Learned estimates of DFT results for real and hypothetical materials (not simulated directly):

We ran ML-r²SCAN on Mg4Rh2C5 in #6 and found that its bulk modulus B_0 is 117 GPa.

We ran ML-r²SCAN on Mg12ZrIn8Sn2Mo in #10 and found that its bulk modulus B_0 is 54 GPa.